ML-DFT-HSE06 gives H vacancy in Mg2IrH5 (space group I4mm) (remark: further charges may be stable) a charge-state transition level (+1/0) referenced to the VBM of 0.77 eV.

ML-r²SCAN+D4 gives InTiTe3Cl (space group P-3m1) a predicted bandgap of 0.00 eV.